Machine-learning estimates, not calculations

| crystal | symmetry | case | functional | remark | result |
|---|---|---|---|---|---|
| TiO2 | I41/amd | Mo migration by the interstitial mechanism, anatase, charge +6 | estimated HSE | - | migration barrier 2.29 eV |
| monoclinic HfO2 | P21/c | W on Hf's site next to interstitial Be | ML-predicted HSE | shallow levels aren't counted | transition level above valence band (+1/0) 4.27 eV |
| cassiterite (SnO2) | - | lanthanum–potassium complex (La_{Sn}–K_{Sn}) | ML-HSE | shallow levels aren't counted | transition level above valence band (-1/-2) 1.3 eV |
| C | Fd-3m, #227 | copper–nitrogen complex (Cu_{i}–N_{C}) | ML-predicted HSE | - | binding energy (positive if they attract) (Fermi level at the valence band's top) -1.05 eV |
| cubic Sc2O3 | - | chlorine–phosphorus complex (Cl_{i}–P_{Sc}) | surrogate HSE | - | binding energy (positive if they attract) (P_Sc(+2) + Cl_i(0) → P_Sc–Cl_i(+2)) 0.85 eV |
| ZnGaInO4 | P2/m, #10 | tungsten–lanthanum complex (W_{In}–La_{In}), an ordered alloy | ML-HSE | - | binding energy (positive if they attract) (Fermi level at the conduction band's bottom) 0.15 eV |
| ZnO | P63mc | N migration by the interstitial mechanism, wurtzite, charge +3 | ML-estimated HSE | - | migration barrier 1.46 eV |
| α-SnO | P4/nmm | In on Sn's site next to La on Sn's site | ML-predicted HSE | shallow levels aren't counted | transition level above valence band (0/-2) 0.59 eV |
| diamond-cubic Ge | Fd-3m, #227 | fluorine–lanthanum complex (F_{i}–La_{Ge}) | ML-predicted HSE | shallow levels aren't counted | transition level above valence band (0/-1) 0.55 eV |
| α-quartz GeO2 | P3121 | Ag on Ge's site next to Ga on Ge's site | ML-estimated HSE | - | binding energy (positive if they attract) (Ag_Ge(-1) + Ga_Ge(-1) → Ag_Ge–Ga_Ge(-2)) 0.01 eV |
| B1 MgO | - | gallium–calcium complex (Ga_{Mg}–Ca_{Mg}) | surrogate HSE | shallow levels aren't counted | transition level above valence band (+1/-1) 5.63 eV |
| β-Ga2O3 | C2/m, #12 | fluorine–barium complex (F_{O}–Ba_{Ga}) | ML-estimated HSE | - | binding energy (positive if they attract) (Ba_Ga(+1) + F_O(+1) → Ba_Ga–F_O(+2)) 0.42 eV |
| sapphire (Al2O3) | - | lithium–carbon complex (Li_{Al}–C_{Al}) | ML-estimated HSE | - | binding energy (positive if they attract) (between neutral defects) 5.2 eV |
| HfZrO4 | Pc | Ti on Zr's site next to interstitial Cu, an ordered alloy | ML-HSE | - | binding energy (positive if they attract) (Ti_Zr(0) + Cu_i(+3) → Ti_Zr–Cu_i(+3)) 0.53 eV |
| cubic In2O3 | - | vacancy–arsenic complex (V_{In}–As_{O}) | ML-HSE | - | binding energy (positive if they attract) (As_O(+3) + v_In(+1) → As_O–v_In(+4)) 7.06 eV |
| wurtzite GaN | P63mc, #186 | hydrogen–copper complex (H_{i}–Cu_{Ga}) | surrogate HSE | shallow levels aren't counted | transition level above valence band (0/-1) 1.01 eV |
| tetragonal TiSrO3 | I4/mcm, #140 | germanium–boron complex (Ge_{Sr}–B_{Ti}) | estimated HSE | - | binding energy (positive if they attract) (B_Ti(-1) + Ge_Sr(-2) → B_Ti–Ge_Sr(-3)) 0.17 eV |
| diamond cubic Si | Fd-3m, #227 | sodium–arsenic complex (Na_{i}–As_{Si}) | surrogate HSE | shallow levels aren't counted | transition level above valence band (+2/0) 0.87 eV |
| hexagonal La2O3 | - | rhenium–sodium complex (Re_{La}–Na_{La}) | estimated HSE | shallow levels aren't counted | transition level above valence band (-2/-3) 4.71 eV |
| cubic Y2O3 | Ia-3, #206 | antimony–aluminum complex (Sb_{Y}–Al_{Y}) | ML-estimated HSE | shallow levels aren't counted | transition level above valence band (0/-2) 4.7 eV |
| 4H-SiC | - | beryllium–nitrogen complex (Be_{i}–N_{C}) | surrogate HSE | - | binding energy (positive if they attract) (N_C(+1) + Be_i(+2) → N_C–Be_i(+3)) -1.11 eV |
| alpha-quartz SiO2 | P3221 | F on O's site next to interstitial O | ML-HSE | - | binding energy (positive if they attract) (F_O(+1) + O_i(-1) → F_O–O_i(0)) 3.35 eV |
| 2H-WS2 | P63/mmc, #194 | hafnium–chlorine complex (Hf_{W}–Cl_{S}) | ML-predicted HSE | - | binding energy (positive if they attract) (between neutral defects) 1.98 eV |
| wurtzite AlN | P63mc | Ca on Al's site next to interstitial Li | ML-HSE | - | binding energy (positive if they attract) (between neutral defects) 5.43 eV |
| zinc-blende GaAs | - | carbon–silicon complex (C_{i}–Si_{Ga}) | ML-predicted HSE | - | binding energy (positive if they attract) (Si_Ga(+1) + C_i(-1) → Si_Ga–C_i(0)) 0.87 eV |
| zinc-blende GaP | F-43m, #216 | selenium–magnesium complex (Se_{P}–Mg_{Ga}) | ML-predicted HSE | - | binding energy (positive if they attract) (between neutral defects) 2.91 eV |
| monoclinic ZrO2 | P21/c | Fe on Zr's site next to W on Zr's site | estimated HSE | shallow levels aren't counted | transition level below conduction band (+3/+2) 4.71 eV |
| h-BN | - | magnesium–cadmium complex (Mg_{B}–Cd_{B}) | ML-predicted HSE | - | binding energy (positive if they attract) (Cd_B(-1) + Mg_B(-1) → Cd_B–Mg_B(-2)) -0.71 eV |
| zinc-blende ZnS | - | chlorine–gallium complex (Cl_{i}–Ga_{Zn}) | ML-estimated HSE | - | binding energy (positive if they attract) (Ga_Zn(+1) + Cl_i(+1) → Ga_Zn–Cl_i(+2)) -0.33 eV |
| zinc-blende InP | F-43m | P on In's site next to interstitial Ni | ML-HSE | - | binding energy (positive if they attract) (P_In(+1) + Ni_i(0) → P_In–Ni_i(+1)) 0.52 eV |
| ZrSiO4 | I41/amd | Ga on Si's site next to Ge on Zr's site | estimated HSE | - | binding energy (positive if they attract) (Fermi level at the valence band's top) 0.19 eV |
| ordered zinc-blende SiGe | - | B_{i} diffusion, 3+ charge state | ML-predicted HSE | - | migration barrier 0.66 eV |